Ba7Ag35Ru3W in P6/mmm by ML-r²SCAN → interband part of Im ε(ω) at a photon energy of 1.25 eV 29.1
Hf<sub>2</sub>MnZn<sub>2</sub>Co<sub>3</sub>Sn<sub>4</sub> in Cm by ML-r²SCAN → interband part of Im ε(ω) at a photon energy of 1.25 eV 22.2
Ta<sub>3</sub>VAl<sub>4</sub> in P2/m by ML-r²SCAN → interband part of Im ε(ω) at a photon energy of 1.25 eV 34.3
Ti29Sn3Te2C24S6 in P-3m1 by ML-r²SCAN → interband part of Im ε(ω) at a photon energy of 1.25 eV 18.5
LaAl<sub>4</sub>BiRh<sub>2</sub> in Cm by ML-r²SCAN → interband part of Im ε(ω) at a photon energy of 1.25 eV 24.8
SrIn4Ga in Cmcm by ML-r²SCAN → interband part of Im ε(ω) at a photon energy of 1.25 eV 43.8
Nb<sub>2</sub>Ge in P-62m by ML-r²SCAN → interband part of Im ε(ω) at a photon energy of 1.25 eV 31.9
Ba<sub>3</sub>Ga<sub>6</sub>BRuC<sub>4</sub> in Cm by ML-r²SCAN → interband part of Im ε(ω) at a photon energy of 1.25 eV 19.1
Sr2YCu4O8 in Cmmm by ML-r²SCAN → interband part of Im ε(ω) at a photon energy of 1.25 eV 3.57
SrSb<sub>3</sub>Ga<sub>4</sub> in P4/mmm by ML-r²SCAN → interband part of Im ε(ω) at a photon energy of 1.25 eV 22.0
TiGe<sub>4</sub>Pd<sub>4</sub>AuC<sub>2</sub> in R-3 by ML-r²SCAN → interband part of Im ε(ω) at a photon energy of 1.25 eV 31.2
Hf<sub>9</sub>Nb<sub>3</sub>Al<sub>16</sub>Fe<sub>6</sub>Co<sub>7</sub> in P3m1 by ML-r²SCAN → interband part of Im ε(ω) at a photon energy of 1.25 eV 32.9
Mg3Ga3Sn in P63/m by ML-r²SCAN → interband part of Im ε(ω) at a photon energy of 1.25 eV 68
LaTi9Ag3O5 in I4/mcm by ML-r²SCAN → interband part of Im ε(ω) at a photon energy of 1.25 eV 29.3
TiPd<sub>2</sub>Zn<sub>2</sub> in Fddd by ML-r²SCAN → interband part of Im ε(ω) at a photon energy of 1.25 eV 36.0
Sc<sub>2</sub>RhPd<sub>5</sub> in Pbam by ML-r²SCAN → interband part of Im ε(ω) at a photon energy of 1.25 eV 15.9
La2Ir3Si5 in Ibam by ML-r²SCAN → interband part of Im ε(ω) at a photon energy of 1.25 eV 21.5
Sr<sub>2</sub>CaAg<sub>3</sub>Sn<sub>4</sub> in P-4m2 by ML-r²SCAN → interband part of Im ε(ω) at a photon energy of 1.25 eV 16.1
Ca<sub>2</sub>IrGa<sub>12</sub> in P4/mmm by ML-r²SCAN → interband part of Im ε(ω) at a photon energy of 1.25 eV 25.3
HfScMoNi in F-43m by ML-r²SCAN → interband part of Im ε(ω) at a photon energy of 1.25 eV 34.5
Y<sub>3</sub>Au<sub>4</sub>Zn<sub>2</sub> in C2/m by ML-r²SCAN → interband part of Im ε(ω) at a photon energy of 1.25 eV 25.1
Mg2Ag4In3Al in P-4m2 by ML-r²SCAN → interband part of Im ε(ω) at a photon energy of 1.25 eV 22.1
N<sub>3</sub>PdAg in Cmcm by ML-r²SCAN → interband part of Im ε(ω) at a photon energy of 1.25 eV 15.1
TaVB2 in Amm2 by ML-r²SCAN → interband part of Im ε(ω) at a photon energy of 1.25 eV 33.9